Calculated results with some random noise added

[approximate hybrid DFT (HSE06)] wurtzite gallium nitride, complex of a P substitutional on N and a Ca substitutional on Ga (PN–CaGa) (remark: Ca_Ga–P_N can rearrange into a lower defect): (0/+) defect level above the top of the valence band = 1.21 eV
[approximate hybrid DFT (HSE06)] α-alumina [R-3c, No. 167], complex of a N substitutional on O and a Hf substitutional on Al (NO–HfAl): (-/0) defect level above the top of the valence band = 7.83 eV
[approximate hybrid DFT (HSE06)] sphalerite zinc selenide, complex of an In substitutional on Zn and a Cl substitutional on Se (InZn–ClSe): (0/2+) defect level above the top of the valence band = 1.55 eV
[approximate hybrid DFT (HSE06)] zinc-blende GaAs [F-43m], As on Ga's site next to Be on Ga's site: (0/+) defect level above the top of the valence band = 0.53 eV